Surrogate-model predictions

Compound; Symmetry; Case; Method; Remark; Result
monoclinic HfO2; P21/c, #14; complex formed by a manganese substitutional on hafnium and a niobium substitutional on hafnium; estimated hybrid DFT (HSE06); -; E_bind for Mn_Hf^{×} + Nb_Hf^{•} -> (Mn_Hf–Nb_Hf)^{•} (energy cost of separating the pair) 0.1 eV
Al2O3; R-3c, #167; iodine diffusing interstitially, corundum, q=+1; estimated DFT (r2SCAN); -; migration barrier 1.78 eV
4H-SiC; -; complex formed by a chlorine substitutional on carbon and a fluorine substitutional on carbon; ML-estimated hybrid DFT (HSE06); -; E_bind for Cl_C^{•••} + F_C^{•} -> (Cl_C–F_C)^{••••} (energy cost of separating the pair) -0.14 eV
β-Ga2O3; C2/m; S on O's site next to interstitial F; ML-predicted hybrid DFT (HSE06); shallow levels aren't counted; (4+/3+) level relative to the valence band maximum 0.64 eV